At the ML-r²SCAN level, Rb3Sr3IO8 in R-3m (temperature: 300) shows a Tr(κL)/3 of the isotopically pure material at 300 K (BTE, r2SCAN functional) of 2.2 W m-1 K-1. According to ML-r²SCAN+rVV10, Zr(0001) on ZrO2(111) (baddeleyite structure) (remark: this method failed a lab check) has an ideal work of separation of 2.3 J/m². According to ML-r²SCAN+U, Fr2RbCeCl6 in Fm-3m has a predicted band gap Eg of 2.2 eV. According to ML-r²SCAN, a Ni7Zn(331) slab in Fm-3m has a surface energy σ of 2.3 J/m². According to ML-r²SCAN, BaCa2U2SbN6 in R3m has a predicted band gap Eg of 0.0 eV. According to an ML model of a dielectric-dependent hybrid + SOC, a SrTiO3/AgTaxSb1−xO3 (x = 0.25) heterostructure, (001) orientation, at the in-plane lattice constant of SrTiO3 (remark: this method failed a lab check) has a CBO (AgTa0.25Sb0.75O3 relative to SrTiO3) of -1.0 eV. At the ML-r²SCAN+rVV10 with HSE06 band edges level, trigonal SrMg2As2(10-11) covered by trigonal BaMg2As2(0001) shows a VBO (BaMg2As2 relative to SrMg2As2) of 0.1 eV. At the ML-r²SCAN level, amorphous Mg53Si40Sc7 oxide (remark: a learned potential made the glass) shows a formation energy of -3.0 eV atom⁻¹. According to ML-r²SCAN, NbNiZn in Pnma has a compression modulus of 178 GPa. According to ML-r²SCAN+D3, amorphous Ge21As31Te48 (remark: a learned potential made the glass) has a formation energy of 0.1 eV atom⁻¹. At the ML-r²SCAN with hybrid band edges level, a-Ti0.7B0.3O1.59N0.18 in contact with 3C-SiC (remark: a learned potential made the glass; this method failed a lab check) shows a CBO (Ti0.7B0.3O1.59N0.18 relative to 3C-SiC) of 0.9 eV. At the ML-r²SCAN with HSE06's shift level, amorphous Ta43Sc30Al27 oxide (remark: a learned potential made the glass; this method failed a lab check) shows a predicted Tauc optical gap of 5.0 eV. At the ML model of the study of a defect (r²SCAN+rVV10, against HSE06's band edges) level, a Bi interstitial defect in MgZrRhAl in F-43m (remark: further charges may be stable) shows a defect formation energy at mid-gap under the most favorable growth conditions of 5.2 eV. At the ML-r²SCAN with HSE06 band edges level, a N dopant on an O site in Sr2Ge7O16 in P-4b2 (Δμ at the growth limit of lowest defect ΔHf) (remark: further charges may be stable) shows an energy of defect formation with the Fermi level at the gap centre of 2.7 eV. According to ML-HSE, Sr6CaGe(BO3)6 in R-3 has a predicted band gap Eg of 6.4 eV. At the ML-r²SCAN level, Zr2Ti4MnGe in P4/nmm shows a ΔHf of -0.3 eV atom⁻¹. According to an ML model of a dielectric-dependent hybrid + SOC, a PbHfxSn1−xO3 (x = 0.75)/SrSnO3 heterostructure, (001) orientation, at the in-plane lattice constant of SrTiO3 (remark: this method failed a lab check) has a CBO (SrSnO3 relative to PbHf0.75Sn0.25O3) of 0.1 eV. According to ML-GGA-PBEsol, a FrKN4(112) slab in I41/amd has a vacuum work function of 2.2 eV. At the ML-HSE06 + SOC level, a GaAs1−xSbx (x = 0.3125)/AlSb heterostructure, (001) orientation, at the in-plane lattice constant of In0.25Ga0.75As (remark: this method failed a lab check) shows a VBO (GaAs0.6875Sb0.3125 relative to AlSb) of -0.2 eV. At the ML-r²SCAN level, Mg2TeBr2 in Pnma shows a high-frequency dielectric constant ε∞ (r2SCAN) of 3.9. According to ML-r²SCAN, Y2Ag2Te3Se in I41md has an electron effective mass m* of 0.4 m_e. According to ML-r²SCAN+rVV10 with HSE06 band edges, the Cd(0001)/1L-BiOCl contact (remark: this method failed a lab check) has an n-type Schottky barrier height of -0.4 eV. At the ML-r²SCAN level, (Ge,W)Ox-inserted amorphous SiO2/HfO2 (inserted cations: 50% Ge, 50% W) (remark: a learned potential made the glass; this method failed a lab check; the HfO2 is largely crystalline) shows a threshold voltage shift of -0.20 V. According to ML-r²SCAN+rVV10, amorphous B0.79Sr0.12Ta0.09O0.43N0.733 (remark: a learned potential made the glass) has a formation energy of -1.6 eV atom⁻¹.